# Estimates from a network trained on simulations for possibly hypothetical materials (not calculations)

When Al0.875Ga0.125As0.0625Sb0.9375/Hg0.5Cd0.375Mg0.125S0.5625Te0.4375 on GaSb(001) is calculated with ML-HSE06+SOC (remark: this method failed a lab check), the valence band offset of Al0.875Ga0.125As0.0625Sb0.9375 with respect to Hg0.5Cd0.375Mg0.125S0.5625Te0.4375 is 0.55 eV.
We ran ML-r2SCAN on a dilute Ga solute in Mg [Fm-3m] and found that its impurity solution energy relative to its pure element is -0.29 eV.